Estimates for ideal, clean interfaces

We ran surrogate r2SCAN+rVV10 on FeAl3Si2(001) (Pbcn) on a Be(0001) (P6_3/mmc) substrate and found that its work of separation W_sep is 2.2 J/m².

When MoO2(10-1) (P2_1/c) on a K2Te(111) (Fm-3m) substrate is calculated with surrogate r2SCAN+rVV10 (remark: this method failed a lab check: work of separation), the work of separation W_sep is 0.5 J/m².

We ran surrogate r2SCAN+rVV10 on Zr(10-10) (P6_3/mmc) on a ScGe(111) (Cmcm) substrate and found that its work of separation W_sep is 2.9 J/m².

We ran surrogate r2SCAN+rVV10 on ZrB2(11-20) (P6/mmm) on a HfIr3(100) (Pm-3m) substrate and found that its work of separation W_sep is 5.6 J/m².

We ran surrogate r2SCAN+rVV10 on the OsB2(110)–Pt3Sn(111) interface (remark: this method has passed no lab check, and failed one on pairs that react) and found that its work of separation W_sep is 3.3 J/m².

When AlInN2(100) (Pmc2_1) [wurtzite (11-20)] on a CuBSe2(101) (I-42d) substrate is calculated with surrogate r2SCAN+rVV10, the work of separation W_sep is 1.4 J/m².

When HfN(100) (Fm-3m) on a Sc4C3(100) (I-43d) substrate is calculated with surrogate r2SCAN+rVV10 (remark: this method failed a lab check: work of separation), the work of separation W_sep is 3 J/m².

We ran surrogate r2SCAN+rVV10 on TmMg(100) (Pm-3m) on a Ni(111) (Fm-3m) substrate and found that its work of separation W_sep is 3.6 J/m².

When AlTi4N3(0001) (P6_3/mmc) on a ScAlN2(100) (Pmc2_1) [wurtzite (11-20)] substrate is calculated with surrogate r2SCAN+rVV10 (remark: this method failed a lab check: work of separation), the work of separation W_sep is 4 J/m².

We ran surrogate r2SCAN+rVV10 on LiPd(10-10) (P-6m2) on a ScB2(10-11) (P6/mmm) substrate and found that its work of separation W_sep is 2.9 J/m².

We ran surrogate r2SCAN+rVV10 on IrO2(110) (P4_2/mnm) on a BaNiO3(10-10) (P6_3/mmc) substrate (remark: this method failed a lab check: work of separation) and found that its work of separation W_sep is 0.7 J/m².

We ran surrogate r2SCAN+rVV10 on P63/mmc Tl(0001) on P4/mmm FePt(101) and found that its work of separation W_sep is 2 J/m².

We ran surrogate r2SCAN+rVV10 on Ta2C(10-10) (P-3m1) on an Ag3Sn(100) (Pmmn) substrate and found that its work of separation W_sep is 3.4 J/m².

When PdCoO2(0001) (R-3m) on a K2Te(111) (Fm-3m) substrate is calculated with surrogate r2SCAN+rVV10 (remark: this method failed a lab check: work of separation), the work of separation W_sep is 1.5 J/m².

We ran surrogate r2SCAN+rVV10 on NdGa2(10-11) (P6/mmm) on an Al(111) (Fm-3m) substrate and found that its work of separation W_sep is 1.9 J/m².

We ran surrogate r2SCAN+rVV10 on Rh(110) (Fm-3m) on a ZrN(100) (Fm-3m) substrate and found that its work of separation W_sep is 3.5 J/m².

We ran surrogate r2SCAN+rVV10 on Nb(110) (Im-3m) on a Ti3AlC2(0001) (P6_3/mmc) substrate and found that its work of separation W_sep is 4.5 J/m².

When Pm-3n V3Si(100) on Fm-3m Cs2ZrCl6(100) is calculated with surrogate r2SCAN+rVV10 (remark: this method failed a lab check: work of separation), the work of separation W_sep is 0.4 J/m².

We ran surrogate r2SCAN+rVV10 on Cu(111) on K-ended KMgF3(001) (cubic perovskite structure) (remark: this method failed a lab check: a work of adhesion's change between two substrates) and found that its work of separation W_sep is 0.3 J/m².

When PbTe(100) (Fm-3m) on a LiF(100) (Fm-3m) substrate is calculated with surrogate r2SCAN+rVV10, the work of separation W_sep is 0.3 J/m².

We ran surrogate r2SCAN+rVV10 on TaGe2(10-11) (P6_222) on a Cu3Sn(100) (Pmmn) substrate and found that its work of separation W_sep is 2.2 J/m².

When Fm-3m Cu(110) on I41md NbAs(101) is calculated with surrogate r2SCAN+rVV10, the work of separation W_sep is 2.7 J/m².

We ran surrogate r2SCAN+rVV10 on Fe(110) (Im-3m) on a Cu2CdGeSe4(103) (I-42m) substrate (remark: this method failed a lab check: work of separation) and found that its work of separation W_sep is 2.4 J/m².

We ran surrogate r2SCAN+rVV10 on Cu2GeTe3(101) (Imm2) on a Ti5Si3(0001) (P6_3/mcm) substrate and found that its work of separation W_sep is 3.1 J/m².